Neural-network predictions (not calculations)

* S4SnSrZn in Fdd2, Sn-on-Zn antisite defect (Sn_Zn): ML-DD-RSH-CAM (remark: further charges may be stable) transition level ε(0/+1) measured from the VBM 2.09 eV
* Mo2O8Zr in C2/m, interstitial H atom (H_i): ML-r2SCAN+rVV10 with HSE06 band edges (remark: further charges may be stable) transition level ε(0/+1) measured from the VBM 3.49 eV
* CsIO8S2 in C2/m, I-on-S antisite defect (I_S): ML-r2SCAN with HSE06 band edges (remark: further charges may be stable) transition level ε(0/+1) measured from the VBM 1.31 eV
* Mo4O15Y2 in P21/c, F substitutional on O (F_O): ML-r2SCAN with HSE06 band edges (remark: further charges may be stable) transition level ε(0/+1) measured from the VBM 3.88 eV
* N3ScY2 in Cmc21, Al substitutional on Y (Al_Y): ML-HSE06 hybrid DFT (remark: further charges may be stable) transition level ε(0/+1) measured from the VBM 0.04 eV
* O3PdSe in C2/m, Cl substitutional on O (Cl_O): ML-DD-RSH-CAM (remark: further charges may be stable) transition level ε(0/+1) measured from the VBM 2.09 eV
* GeO3Sr in Pm-3m, interstitial H atom (H_i): ML-r2SCAN with HSE06 band edges (remark: further charges may be stable) transition level ε(0/+1) measured from the VBM 2.27 eV
* CaZn2As2 in P-3m1, As vacancy: ML-r2SCAN with HSE06 band edges (remark: further charges may be stable) transition level ε(0/+1) measured from the VBM 0.72 eV
* Ca3O9Si2Zr in P21/c, F substitutional on O (F_O): ML-r2SCAN with HSE06 band edges (remark: further charges may be stable) transition level ε(0/+1) measured from the VBM 5.33 eV
* Cu2Al2Te3S in C2, Sc on Al's site: ML-HSE06 hybrid DFT (remark: further charges may be stable) transition level ε(0/+1) measured from the VBM 0.01 eV
* Er2MgSe4 in Fd-3m, Br substitutional on Se (Br_Se): ML-HSE06 hybrid DFT (remark: further charges may be stable; 4f levels left out) transition level ε(0/+1) measured from the VBM 2.17 eV
* AsBa2BiO7Zn in Imm2, Bi-on-Ba antisite defect (Bi_Ba): ML-DD-RSH-CAM (remark: further charges may be stable) transition level ε(0/+1) measured from the VBM 3.53 eV